Estimated by a model fitted to DFT

Pm-3m Cu3Au(110) on Pm-3m NdZn(110) / ML-estimated r²SCAN+rVV10 / separation work 2.84 J m-2
Ca2PI(10-14) (R-3m) on tetraindium tritelluride (010) (Pnnm) / ML-estimated r²SCAN+rVV10 / separation work 0.36 J m-2
silver metasilicate (010) (P2_12_12_1) on tungsten disulfide (0001) (P6_3/mmc) / ML-estimated r²SCAN+rVV10 / separation work 0.37 J m-2
vanadium diboride (10-12) (P6/mmm) on barium trisulfide (001) (P-42_1m) / ML-estimated r²SCAN+rVV10 (remark: this method failed a lab check: work of separation) / separation work 2.65 J m-2
iron platinum (001) (P4/mmm) on magnesium ditelluride (100) (Pa-3) / ML-estimated r²SCAN+rVV10 (remark: this method failed a lab check: work of separation) / separation work 2.16 J m-2
actinium(111) (Fm-3m) on osmium(10-10) (P6_3/mmc) / ML-estimated r²SCAN+rVV10 / separation work 3.86 J m-2
tantalum nitride (100) (Fm-3m) on germanium telluride (110) (Fm-3m) / ML-estimated r²SCAN+rVV10 (remark: this method failed a lab check: work of separation) / separation work 1.31 J m-2
Nb5B6(010) (Cmmm) on calcium titanate (100) (Pnma) / ML-estimated r²SCAN+rVV10 (remark: this method failed a lab check: work of separation) / separation work 2.71 J m-2
vanadium nitride (100) (Fm-3m) on scandium diboride (10-11) (P6/mmm) / ML-estimated r²SCAN+rVV10 / separation work 2.46 J m-2
Ti2AlC(0001) (P6_3/mmc) on LaGa2(10-11) (P6/mmm) / ML-estimated r²SCAN+rVV10 / separation work 2.97 J m-2
copper(001)/hafnium monosilicide (210) interface / ML-estimated r²SCAN+rVV10 (remark: this method has passed no lab check, and failed one on pairs that react) / ideal work of separation (W_sep) 3.21 J m-2
TaNi2(001) (I4/mmm) on niobium phosphide (001) (I4_1md) / ML-estimated r²SCAN+rVV10 / separation work 4.45 J m-2
Co2MnSi(111) (Fm-3m) on calcium(111) (Fm-3m) / ML-estimated r²SCAN+rVV10 / separation work 3.08 J m-2
LiTl(100) (Pm-3m) on strontium sulfide (100) (Fm-3m) / ML-estimated r²SCAN+rVV10 (remark: this method failed a lab check: work of separation) / separation work 0.61 J m-2
P4/mbm Mo3B2(100) on P4/mmm PdHg(111) / ML-estimated r²SCAN+rVV10 / separation work 3.16 J m-2
Ru5Si3(010) (Pbam) on PaAs2(001) (P4/nmm) / ML-estimated r²SCAN+rVV10 / separation work 2.94 J m-2
Pb2OClF(001) (Cmme) on zinc germanium arsenide (101) (I-42d) / ML-estimated r²SCAN+rVV10 / separation work 0.54 J m-2
nickel monosilicide (001) (Pnma) on Pd2B(101) (Pnnm) / ML-estimated r²SCAN+rVV10 / separation work 2.97 J m-2
InSiTe3(0001) (P-31m) on thallium(I) oxide (0001) (R-3m) / ML-estimated r²SCAN+rVV10 / separation work 0.34 J m-2
nickel subsulfide (01-12) (R32) on MgAg(110) (Pm-3m) / ML-estimated r²SCAN+rVV10 / separation work 2.2 J m-2
lithium(110)/lithium fluoride (110) interface / ML-estimated r²SCAN+rVV10 (remark: this method failed a lab check: a work of adhesion's change between two substrates) / ideal work of separation (W_sep) 0.8 J m-2
Pnma NiSi(011) on Pm-3m YMg(100) / ML-estimated r²SCAN+rVV10 / separation work 3.08 J m-2
thorium mononitride (100) (Fm-3m) on molybdenum diboride (01-12) (R-3m) / ML-estimated r²SCAN+rVV10 / separation work 2.92 J m-2
R-3m Sr3P2O8(0001) on I-42d AgInTe2(001) / ML-estimated r²SCAN+rVV10 / separation work 0.31 J m-2